Estimates, from a fitted model

# ML-estimated stiffness coefficient C11 [GPa]; ML-estimated atomic volume [Å³]; ML-estimated highest zone-centre phonon frequency [cm-1]
P-3m1 Cs3NaSe2O8 is 48 19.4 913
P41212 Er2B5F21 is 46 13.5 1050
Cs3AsSe3 is 22 39 253
Li0.6H2.4N is 29 8.0 3552
In2P3Ga is 120 24 356
Fm-3m CrCoRh is 300 12.5 261
Zn(IO4)2 is 100 14.1 868
Fe0.67Pd1.33 is 230 14.1 234
Sm2Pt2O7 is 330 12.4 667
Ti(WO4)2 is 150 16.6 1040
Hf0.2Ti0.8Fe0.009PbO3 is 210 13.1 782
ZrMn is 150 17.2 234
PSn3 is 80 25 220
Os3Ge is 460 14.0 235
In6MoO12 is 240 12.2 798
Pd0.8Pt0.2 is 260 14.8 217
Mn4Ge7 is 160 14.9 266
Dy2SeF4 is 170 15.2 473
Ho2Er2V2Ge2O15 is 240 12.7 912
RhVS4 is 140 17.4 423
Ta7Co2 is 340 16.5 254
Sr2Hf7O16 is 310 12.6 800
Li3Ca2CoF10 is 100 11.7 579
Ta0.25Sc2P0.75AsO8 is 280 11.5 1028